# A fitted model's guesses for materials that may not exist

quartz-type AlAsO4(01-12) with a tetragonal AlInP2(100) [zincblende (110)] overlayer, lattice match 3 by ML-r²SCAN+rVV10 with HSE06 band edges => valence offset (film less substrate) 3.43 eV
cubic PbS(110) with a half-Heusler ZrCoBi(110) overlayer by ML-r²SCAN+rVV10 with HSE06 band edges => valence offset (film less substrate) 0.22 eV